Crystal, Space group, Case, Method, Remark, Result
orthorhombic Pd1 Si3 Y2, Fmmm, -, ML-DFT (r2SCAN), -, plasma energy 3.3 eV
Ge4Se3S, P-1, "Ga on Ge's site, in the growth that favours it most", ML-r2SCAN+rVV10 with HSE06 band edges, further charges may be stable, defect formation energy with E_F halfway between the VBM and CBM 0.9 eV
tetragonal titanium ditelluride, I4/mcm, "neutral vacant titanium site, Ti-rich growth conditions", ML-DFT (r2SCAN), -, E_form 3.0 eV
hexagonal Ba1 Hf1 Se3, P6_3/mmc, "neutral vacant barium site, Ba-rich growth conditions", ML-r2SCAN+rVV10, -, E_form 6.0 eV
monoclinic Cs1 K1 Si1 Te4 Zn1(110) surface, C2/c, -, ML-DFT (r2SCAN), -, surface energy γ 0.1 J m⁻²
La(111) on Ga2O3(11−20) (corundum structure), -, -, ML-r2SCAN+rVV10, this method failed a lab check, interface separation energy 2.8 J m⁻²
monoclinic Ba1 Cu2 La1 O6 Y1, P2_1, -, ML-r2SCAN+rVV10 and HSE06, -, optical permittivity ε_opt 4.8
orthorhombic Ba2 Ga6 O11, Pnnm, neodymium-on-barium substitution, ML-r2SCAN with HSE06 band edges, further charges may be stable; 4f levels left out, ε(0/1-) − E_v 4.6 eV
amorphous Si21S21Te21Ga37, -, -, an ML model of a learned potential, -, ρ 4.0 g/cm3
glassy Ca0.51Si0.49O0.841N0.433, -, -, ML-r2SCAN with HSE06's shift, a learned potential made the glass; this method failed a lab check, estimated Tauc-plot optical bandgap 4.8 eV
tetragonal Al1 Ga1 Na2 Se5 Si1, P4/n, -, ML-r2SCAN+rVV10, -, effective hole mass 1.1 m0
amorphous Si70Y15Sc15 oxide, -, -, ML-hybrid DFT (HSE06), a learned potential made the glass, estimated E_g (with band tails) 5.8 eV
Y2TeS2, P-3m1, -, ML-r2SCAN+rVV10, -, formation energy per atom -2.2 eV/atom
Zr3Nb3InSb, Cm, (100) surface, ML-DFT (r2SCAN), -, surface energy γ 1.7 J m⁻²
monoclinic Al2 Ba2 Ge1 S7, P2_1, -, ML-DFT (r2SCAN), -, optical permittivity ε_opt 4.5
"KNbO3/KTaxNb1−xO3 (x = 0.5) interface, pseudomorphic on KTaO3(001)", -, -, an ML model of a dielectric-dependent hybrid + SOC, this method failed a lab check, conduction band lineup (KTa0.5Nb0.5O3 measured from KNbO3) 0.3 eV